Crystal, Symmetry, Theory, Remark, Result
"Sr0.5Ca0.5HfO3/SrSnO3 interface, pseudomorphic on BiScO3(001)", -, an ML model of a dielectric-dependent hybrid + SOC, this method failed a lab check, valence band step from SrSnO3 to Sr0.5Ca0.5HfO3 0.19 eV
LiNb3O8 (lithium triniobate), #14, "ML-r2SCAN, averaged at 300 K, over all directions", -, direction-averaged hole mass 5.0 m₀